compound	space group	system	functional	energy of formation [eV]
TlSr2IrO6	P-1, #2	neutral vacancy on the O sublattice, O-rich	ML-DFT (r2SCAN)	2.4
Sr3ZrSe5	Pnma, #62	neutral vacancy on the Sr sublattice, Sr-rich	ML-r2SCAN+rVV10	6.2
Bi2MnZn	Fm-3m, #225	neutral vacancy on the Bi sublattice, Bi-rich	ML-DFT (r2SCAN)	0.5
KBiTe2	R-3m	neutral Te vacancy, Te-rich	ML-r2SCANh	2.4
HgSbAs	P3m1, #156	neutral vacancy on the Sb sublattice, Sb-rich	ML-DFT (r2SCAN)	0.7
Cr3PtP4	Pm, #6	neutral vacancy on the Cr sublattice, Cr-rich	ML-DFT (r2SCAN)	1.8
Mn2SiO5	P-1, #2	neutral vacancy on the O sublattice, O-rich	ML-DFT (r2SCAN)	3.3
InTaO2	R-3	neutral O vacancy, O-rich	ML-DFT (r2SCAN)	5.4
LiMnN	Pmn21, #31	neutral vacancy on the Mn sublattice, Mn-rich	ML-DFT (r2SCAN)	2.0
AcPt2In	Pnma, #62	neutral vacancy on the Pt sublattice, Pt-rich	ML-DFT (r2SCAN)	1.5
ordered Mg0.25Zn0.75Te	I-42m, #121	neutral vacancy on the Mg sublattice, Mg-rich	ML-r2SCAN+rVV10	3.8
BiPO4	P3121, #152	neutral vacancy on the P sublattice, P-rich	ML-DFT (r2SCAN)	12.2
Y2FeCrTe6	P21/c, #14	neutral vacancy on the Te sublattice, Te-rich	ML-r2SCAN+U	1.8
NaMgAlB14C6N8	P3, #143	neutral vacancy on the N sublattice, N-rich	ML-DFT (r2SCAN)	7.4
YHoGaNi8B	P-3m1, #164	neutral vacancy on the B sublattice, B-rich	ML-DFT (r2SCAN)	1.6
Y2Ru2Ag	C2/c	neutral Y vacancy, Y-rich	ML-DFT (r2SCAN)	3.4